# Predictions of a model fitted to DFT for materials that may not exist (not simulated directly)

We ran ML-r2SCAN+rVV10 on Na₄HfOSe₃(110) surface [P2₁] and found that its surface energy is 0.41 J m-2.

When Na₂SrCl₄(010) surface [Cmc2₁] is calculated with ML-r2SCAN, the surface energy is 0.23 J m-2.